- Se-Sb-Ge-Te glass (32 at.% Sb, 22 at.% Ge and 11 at.% Te, balance Se): ML-r2SCAN (remark: a learned potential made the glass) static dielectric constant 28
- amorphous Al58Si38Ca4 oxide: ML-r2SCAN (remark: a learned potential made the glass) static dielectric constant 6.6
- amorphous 67.1ZnO–22Al$_{2}$O$_{3}$–11MgO (mol%): ML-r2SCAN (remark: a learned potential made the glass) static dielectric constant 10
- silicon lanthanum phosphorus calcium oxide glass (Si₀.₄₇La₀.₃P₀.₁₅Ca₀.₀₈O₁.₈₄₅): ML-r2SCAN (remark: a learned potential made the glass) static dielectric constant 10
- Hf-Ti-La-O glass (cation ratio Hf:Ti:La = 86:10:4): ML-r2SCAN (remark: a learned potential made the glass) static dielectric constant 20
- Si-Ba-W-O glass (cation ratio Si:Ba:W = 88:8:4): ML-r2SCAN (remark: a learned potential made the glass) static dielectric constant 4.9
- titanium niobium oxide glass (Ti₀.₆₇Nb₀.₃₃O₂.₁₆₅): ML-r2SCAN (remark: a learned potential made the glass) static dielectric constant 30
- amorphous Sb23Al8Se58In11: ML-r2SCAN (remark: a learned potential made the glass) static dielectric constant 23